Task: estimate the ML-r²SCAN result for CaYZrBiS6 (space group P2_1/c).
Answer: high-frequency dielectric constant ε_∞ (r2SCAN) 7.8

Task: estimate the ML-r²SCAN result for KNa3GeNb2TeO12 (space group C2/m).
Answer: high-frequency dielectric constant ε_∞ (r2SCAN) 4.0

Task: estimate the ML-HSE06 result for NaH3F4 (space group R-3c).
Answer: optical permittivity ε_opt 1.9

Q: What does ML-r²SCAN give for Na6Li16Zr2GaP11 (space group C2/m)?
A: The high-frequency dielectric constant ε_∞ (r2SCAN) is 6.7.

Task: estimate the ML-r²SCAN result for SbScO3 (space group R3c).
Answer: optical permittivity ε_opt 4.7

Task: estimate the ML-r2SCAN and r2SCAN+rVV10 result for Cs3TaSe4 (space group Pnma).
Answer: optical permittivity ε_opt 3.8

Q: What does ML-r2SCAN and r2SCAN+rVV10 give for CaPO4·2H2O (space group C2/c)?
A: The optical permittivity ε_opt is 2.5.

Q: What does ML-r2SCAN and r2SCAN+rVV10 give for CsSbTe2 (space group P21/c)?
A: The optical permittivity ε_opt is 8.

Task: estimate the ML-r²SCAN result for Nd3SbSe3 (space group R3c).
Answer: optical permittivity ε_opt 12

Task: estimate the ML-r²SCAN result for NpPaBi2O8 (space group I-4m2).
Answer: optical permittivity ε_opt 6.5

Task: estimate the ML-r²SCAN result for MgHgCd2S4 (space group I-4).
Answer: high-frequency dielectric constant ε_∞ (r2SCAN) 5.5

Task: estimate the ML-r²SCAN result for Y2InF9 (space group P-3m1).
Answer: optical permittivity ε_opt 2.0